Machine-learning estimates (not first-principles results):

an ML model of a learned potential gives Ga–Sb–S glass (23 at.% Ga, 15 at.% Sb and 62 at.% S) a dens. of 3.60 g/cc. an ML model of a learned potential gives amorphous Ge27Te14As14Se45 a dens. of 4.46 g/cc. an ML model of a learned potential gives Si-La-Al-O-N glass (cation ratio Si:La:Al = 58:34:8, N/(N+O) = 0.21) a dens. of 4.11 g/cc. an ML model of a learned potential gives Ge–Se glass (47 at.% Ge and 53 at.% Se) a dens. of 4.60 g/cc. an ML model of a learned potential gives Ge–As–S glass (22 at.% Ge, 33 at.% As and 45 at.% S) a dens. of 3.36 g/cc. an ML model of a learned potential predicts that Mg0.38Al0.34Si0.28Ox glass has a dens. of 2.71 g/cc. an ML model of a learned potential predicts that amorphous Si48Al42Sc10 oxide has a dens. of 2.57 g/cc. an ML model of a learned potential predicts that Si0.68Y0.32Ox glass has a dens. of 3.17 g/cc. an ML model of a learned potential gives GeTaOx glass (Ge:Ta = 90:10) a dens. of 3.56 g/cc. an ML model of a learned potential predicts that Ge–As–Se glass (26 at.% Ge, 15 at.% As and 59 at.% Se) has a dens. of 4.15 g/cc. an ML model of a learned potential gives As–Sb–Te–Se glass (9 at.% As, 10 at.% Sb, 55 at.% Te and 26 at.% Se) a dens. of 5.44 g/cc. an ML model of a learned potential predicts that Ge–As–Se–S glass (4 at.% Ge, 12 at.% As, 68 at.% Se and 16 at.% S) has a dens. of 3.78 g/cc. an ML model of a learned potential predicts that amorphous As27Al15S58 has a dens. of 2.83 g/cc. an ML model of a learned potential predicts that Ge–Si–Sb–S glass (51 at.% Ge, 11 at.% Si, 11 at.% Sb and 27 at.% S) has a dens. of 4.02 g/cc. an ML model of a learned potential gives As–Sb–Te–Se glass (29 at.% As, 10 at.% Sb, 6 at.% Te and 55 at.% Se) a dens. of 4.59 g/cc. an ML model of a learned potential gives Ag–Sb–Te–Se glass (21 at.% Ag, 14 at.% Sb, 15 at.% Te and 50 at.% Se) a dens. of 5.25 g/cc. an ML model of a learned potential gives Si0.6La0.36Sc0.04Ox glass a dens. of 3.93 g/cc. an ML model of a learned potential predicts that Ge–Sb–Se–S glass (6 at.% Ge, 41 at.% Sb, 39 at.% Se and 14 at.% S) has a dens. of 4.91 g/cc. an ML model of a learned potential gives Si-Mg-O-N glass (cation ratio Si:Mg = 75:25, N/(N+O) = 0.32) a dens. of 2.66 g/cc. an ML model of a learned potential predicts that amorphous Mg57S43 oxide has a dens. of 3.00 g/cc. an ML model of a learned potential predicts that amorphous Ge53Ga13Si7Te27 has a dens. of 4.97 g/cc. an ML model of a learned potential predicts that Ge–Si–Sb–Te–Se glass (10 at.% Ge, 9 at.% Si, 13 at.% Sb, 46 at.% Te and 22 at.% Se) has a dens. of 4.90 g/cc. an ML model of a learned potential predicts that Ga–Ge–Si–Se glass (4 at.% Ga, 6 at.% Ge, 11 at.% Si and 79 at.% Se) has a dens. of 3.76 g/cc. an ML model of a learned potential gives Ge–Si–Sb–S glass (23 at.% Ge, 10 at.% Si, 19 at.% Sb and 48 at.% S) a dens. of 3.46 g/cc.